Predictions of a model fitted to DFT (not calculations)

[ML-DFT-r2SCAN] hexagonal CuEr3GeS7 (No. 173): θD = 289 K
[ML-DFT-r2SCAN] YW2Al4 (I4/mmm): Poisson's ratio ν = 0.230
[ML-DFT-r2SCAN] orthorhombic calcium copper germanide Ca3CuGe3 (No. 63): ⟨ε2^inter⟩ (800–2500 nm) = 13.3
[ML-r2SCAN+rVV10 shifted to the HSE06 gap] K2TaOCl5 (I4mm): zero-frequency electronic birefringence Δn(0) = 0.040
[ML-DFT-r2SCAN] TiTaCr (Imma): predicted fundamental gap including spin–orbit effects = 0.00 eV
[ML-DFT-r2SCAN] tetragonal V5NiRb4O15Cl (No. 75): ionic dielectric constant = 6.4
[ML-DFT-r2SCAN] triclinic Er3Gd2Li2Na3O10 (No. 1): m_pol (holes) = 8.5 mₑ
[ML-DFT-r2SCAN] hexagonal Au4Rh2PdZr2Mg7 (No. 187): E_coh (SOC) = 3.82 eV atom⁻¹
[ML-r2SCAN+rVV10 shifted to the HSE06 gap] Rb2VTeS2 (C2/m): optical absorption edge at 10 μm⁻¹ (direct transitions only) = 2.74 eV
[ML-DFT-r2SCAN] CaMg14Sc5Ni8 (C2): D(EF) = 0.620 per eV per atom
[ML-DFT-r2SCAN] tetragonal Ba4IrZn3 intermetallic (No. 123): modulus of elasticity in tension = 36.2 GPa
[ML-DFT-r2SCAN] cubic LaY12Ir6 intermetallic (No. 204): energy span of the magnon dispersion = 51 meV
[ML-DFT-r2SCAN] tetragonal palladium gallium antimonide Pd9Ga2Sb (No. 123): ratio of absorption cross-section to particle volume for a small sphere suspended in water at wavelengths of 400 to 700 nm = 12.2 μm²/μm³
[ML-DFT-r2SCAN] stibiocolumbite (NbSbO4): highest polar LO phonon frequency = 903 cm^-1
[ML-r2SCAN with HSE06 band edges] monoclinic TaMgLuSrO6 (No. 7), strontium vacancy, in the growth that favours it most (remark: further charges may be stable): defect formation energy of the -1 charge state for EF at the valence band edge = 4.75 eV
[ML-DFT-r2SCAN] rhombohedral MgTiCo6 intermetallic (No. 166): magnetic moment = 1.097 μ_B/atom
[ML-r2SCAN shifted to the HSE06 gap] Rb3NpTaSn2O9 (C2/c): RI at 589 nm = 2.18
[ML-DFT-r2SCAN] orthorhombic lithium cerium sulfide Li4CeS4 (No. 63): ρ = 2.73 g/cm³
[ML-DFT-r2SCAN] tetragonal Ba2Ag3AlGa4 intermetallic (No. 115): θD = 221 K
[ML-r2SCAN+rVV10] AlZn4Sb4 (C2/m): bulk modulus = 51 GPa
[ML-r2SCAN with spin–orbit coupling] YAgP2S6 (P-31c): magnitude of the conduction-band spin splitting = 0.0 meV
[ML-DFT-HSE06] orthorhombic magnesium indium palladium nitride MgIn2PdN4 (No. 31): volume per atom = 14.0 Å3/atom
[ML-DFT-r2SCAN] hexagonal barium chromium sulfide BaCrS3 (No. 194): magnetization = 0.229 T
[ML-DFT-r2SCAN] hexagonal Ba3Te2OsO9 (No. 194): elastic constant C11 = 126 GPa